Task: estimate the ML-r2SCAN+U result for rhombohedral Cu<sub>2</sub>Mo<sub>3</sub>O<sub>12</sub> [R-3c, no. 167].
Answer: minimum lattice thermal conductivity 0.89 W/(m K)

Task: estimate the ML-r2SCAN, of the electrons alone, at long wavelengths result for tetragonal MgGa<sub>2</sub>S<sub>4</sub> [I-4, no. 82].
Answer: index of refraction (n) 2.20

Q: What does ML-DFT (r2SCAN) give for triclinic Hf<sub>2</sub>Mg<sub>7</sub>IrRh<sub>35</sub>Au<sub>14</sub> [P-1, no. 2]?
A: The interband part of Im ε(ω) at a photon energy of 1.25 eV is 52.3.

Q: What does ML-r2SCAN+U give for FeIn3O6 [R3]?
A: The energy by which FM order is favored over the best competing order is -4 meV per magnetic atom.

Task: estimate the ML-r2SCAN+rVV10 result for monoclinic Pt<sub>2</sub>SnVTe<sub>6</sub> [P2<sub>1</sub>/m, no. 11].
Answer: largest local moment 2.01 Bohr magnetons

Task: estimate the ML-DFT (r2SCAN) result for tetragonal ErIrGa<sub>6</sub> [P4/mmm, no. 123].
Answer: solar absorptance α<sub>s</sub> (opaque) 37.0 %

Task: estimate the ML-r2SCAN shifted to the HSE06 gap result for triclinic H<sub>37</sub>C<sub>16</sub>N<sub>2</sub>O<sub>10</sub> [P-1, no. 2].
Answer: birefringence in the long-wavelength limit 0.109

Task: estimate the ML-r2SCAN+U shifted to the HSE06 gap result for monoclinic NaWO(PO<sub>4</sub>) [C2/c, no. 15].
Answer: photovoltaic efficiency limit of a 0.5 μm film from direct optical transitions 20.2 %

Task: estimate the ML-DFT (r2SCAN) result for trigonal Cr<sub>3</sub>Fe<sub>12</sub>Sn<sub>6</sub>Sb<sub>13</sub> [P-3m1, no. 164].
Answer: P-wave velocity V<sub>P</sub> 4.24 km s⁻¹

Q: What does ML-DFT (r2SCAN) give for La4CuIn [P21/m]?
A: The elastic constant C<sub>33</sub> is 57 GPa.

Q: What does ML-r2SCAN+U give for triclinic Ba<sub>8</sub>W<sub>4</sub>Mo<sub>2</sub>O<sub>29</sub> [P1, no. 1]?
A: The predicted minimum direct energy gap is 2.61 eV.

Task: estimate the ML-DFT (r2SCAN) result for orthorhombic Hf<sub>3</sub>Fe<sub>5</sub> [Cmmm, no. 65].
Answer: reflectance at 450 nm 51.7 %